Approximate values from a learned model for materials that may not exist (not simulated directly).

1. V₂Hf₂AlN₃ (space group P6₃/mmc): ML-DFT-r2SCAN Fermi-level spin polarization magnitude 0.2 %
2. Tl₂BrClF₈ (space group P1̄): ML-DFT-HSE06 predicted direct band gap 4.24 eV
3. HfRuPdGe2 (space group I-4m2): ML-DFT-r2SCAN ρ·λ 15.7 ×10⁻¹⁶ Ω m²
4. CuSbS (space group Pnma): ML-DFT-HSE06 predicted band gap including spin-orbit coupling 0.56 eV